Approximate values from a learned model for materials that may not exist (not calculations):

silver gallium oxide in #166, for T = 300 K by ML-DFT-r2SCAN => lattice thermal conductivity 24 W/(m K)
Hg2Sn3Ca15Te22 in #4, for T = 300 K by ML-r²SCAN+rVV10 => lattice thermal conductivity 0.6 W/(m K)